A fitted model's guesses for possibly hypothetical materials:

Within ML-r²SCAN, the (1 1 1) surface of Y$_2$Co$_2$Pb intermetallic [P4/mbm] is found to have a surface energy of 1.20 J/m². Within ML-r²SCAN, the Co$_2$Sr$_2$GeO(0 0 1) surface [Immm] is found to have a surface energy of 0.59 J/m².